Neural-network predictions for possibly hypothetical materials (not simulated directly)

1. SiAs (silicon arsenide) in No. 12, substitutional C on the As site (C_As): ML-hybrid DFT (HSE06) (remark: further charges may be stable) transition level above valence band (0/-1) 0.3 eV
2. W3Cd on an a-HfO2 substrate, interfacial oxygen 7 nm⁻²: ML-DFT (r2SCAN) (remark: a learned potential made the glass) unrelaxed work of separation 2.6 J/m²
3. a-(HfO2)0.74(ZrO2)0.22(TiO2)0.04: ML-DFT (r2SCAN) (remark: a learned potential made the glass) static dielectric constant 21
4. SrAl4S7 in No. 59: ML-r2SCAN+rVV10 hole mass 1.9 m_e
5. LiRuCuSb in No. 216: ML-r2SCAN+rVV10 predicted band gap 0.0 eV
6. Al6Ge4Pd2Au3(11-21) surface in No. 189: ML-DFT (r2SCAN) surface energy 0.8 J/m²
7. K2SiF6(110)/As2Te3(201) heterostructure: ML-r2SCAN+rVV10 with HSE06 band edges valence offset (film less substrate) -5.5 eV
8. Sr2Nb5O9(001)/Sr3P4(110): ML-r2SCAN+rVV10 with HSE06 band edges (remark: this method failed a lab check) electron barrier 0.4 eV